compound  symmetry  method  estimated band gap [eV]
La3SbSe3  R3c  ML-r2SCAN meta-GGA  0.9